Crystal; Symmetry; Case; Theory; Remark; Formation energy with Fermi level at valence band top (charge 0) [eV]
GdTa3O9; Pnma; Ta vacancy, in the growth that favours it most; ML-r²SCAN with HSE06 band edges; further charges may be stable; 7.19
Ti3SnO8; P2, #3; O self-interstitial, optimal growth conditions for forming the defect; ML-r²SCAN with HSE06 band edges; further charges may be stable; 3.20